# Predictions of a model fitted to DFT for real and hypothetical materials (not calculations)

## amorphous SiO2–HfO2 dielectric stack incorporating a layer of Ga–Cs–O with cation fractions of 75% Ga and 25% Cs
ML-r2SCAN meta-GGA results
remark: a learned potential made the glass; this method failed a lab check; the HfO2 is largely crystalline
ΔVth: -0.54 V

## junction between K0.5Ag0.5TaO3 and LaAl0.5Y0.5O3, (001) orientation, at the in-plane lattice constant of SrSn0.5Ti0.5O3
an ML model of a dielectric-dependent hybrid+SOC results
remark: this method failed a lab check
band offset CBM(LaAl0.5Y0.5O3) − CBM(K0.5Ag0.5TaO3): 2.9 eV

## Tb15CoAg4Bi4 (space group Cmcm), (010) surface
ML-r²SCAN+rVV10 results
γ_surf: 1.1 J/m2

## BaNb2O6 (space group P2_1/c)
ML-r2SCAN meta-GGA results
r2SCAN-BTE orientationally averaged lattice thermal conductivity at 300 K in the isotopically pure limit: 2.7 W/(m·K)